# ML estimates for possibly hypothetical materials

| Formula | Space group | Method | Result |
|---|---|---|---|
| Y2Bi4Se6S3 | Ibam | ML-r²SCAN and r²SCAN+rVV10 | high-frequency relative permittivity 12.7 |
| K2Na2CdSbAs | R3m | ML-r2SCAN | average LTC at room temperature excluding isotope scattering, from r2SCAN Boltzmann transport calculations 0.86 W/mK |